Estimates, from a fitted model

# ML-estimated fundamental band gap [eV]; ML-estimated bulk modulus K [gigapascals]; ML-estimated Debye temperature [K]
SnTe$_{0.94}$Se$_{0.06}$ = 0.22 38.3 199
Na$_{1.2}$K$_{0.8}$Ti$_3$O$_7$ = 3.44 100 524
Sr$_2$TiMo$_{0.6}$W$_{0.4}$O$_6$ = 0.70 172 505
Rb$_2$HAsO$_4$ = 5.23 29.6 233
Ag$_2$Se$_{0.75}$O$_{0.25}$ = 0.52 67 153
Sb$_2$Ru$_2$O$_9$ = 1.17 202 522
NaAl3As2S10 = 2.65 22.4 268
Cs$_3$Sb$_{0.9}$Bi$_{1.1}$Cl$_9$ [P321, No. 150] = 2.82 14.5 146
Co0.78Ba0.22O = 1.78 84 331
K$_{1.99}$Na$_{0.01}$FeGe$_3$Se$_8$ = 1.84 21.3 176
Ir(NCS)2 = 2.62 20.0 206
Tb$_2$Li$_3$CsSe$_5$ = 2.23 35.5 226
HoSiTe$_3$ [R$\bar{3}$, No. 148] = 1.11 28.5 170
CuAl$_{0.98}$In$_{0.02}$GeTe$_4$ = 0.81 35.6 210
BaGeS2.7Te0.3 = 2.54 32.3 217
Ga0.99Si0.01Se [P-6m2] = 2.12 31.0 207
Na$_2$In$_2$Si$_{0.4}$Ge$_{0.6}$S$_6$ = 3.17 25.3 219
Cs2LiNbSe4 = 2.43 15.5 133
AgEuSnO4 = 2.93 128 316
LiGa(GeS3)2 = 3.33 32.6 287
Ni$_4$GdB$_3$O$_{10}$ = 4.00 169 566
Ba$_{1.9}$Sr$_{0.1}$SmInSe$_5$ = 2.25 43.7 206
Sr$_{0.08}$Ca$_{0.92}$SeO$_4$ = 4.95 74 409
Ni$_7$Si$_2$H$_6$O$_{14}$ = 3.74 114 571